Surrogate-model predictions

* P4/mmm Ba2Nb5O9(001) on Pm-3m NiAl(111): ML-predicted r²SCAN+rVV10 interface separation energy 1.65 J/m^2
* film of rhombohedral NiS(112̄0) on orthorhombic Ta₅B₆(010): ML-predicted r²SCAN+rVV10 interface separation energy 3.17 J/m^2
* film of cubic Pd(111) on cubic V₃Si(100): ML-predicted r²SCAN+rVV10 interface separation energy 4.93 J/m^2
* film of orthorhombic ZrTe₅(010) on cubic PtSn₂(111): ML-predicted r²SCAN+rVV10 interface separation energy 0.35 J/m^2
* film of tetragonal InGaSb₂(112) [zincblende (110)] on tetragonal ZnF₂(100): ML-predicted r²SCAN+rVV10 interface separation energy 0.57 J/m^2
* film of orthorhombic Nb₂B₃(010) on hexagonal PrBr₃(112̄0): ML-predicted r²SCAN+rVV10 (remark: this method failed a lab check: work of separation) interface separation energy 0.86 J/m^2
* Cr(110) bonded to PtCoO₂(112̄0): ML-predicted r²SCAN+rVV10 (remark: this method has passed no lab check, and failed one on pairs that react) work of interfacial separation per unit area 3.91 J/m^2
* Pd(111) bonded to WSi₂(001): ML-predicted r²SCAN+rVV10 (remark: this method has passed no lab check, and failed one on pairs that react) work of interfacial separation per unit area 4.82 J/m^2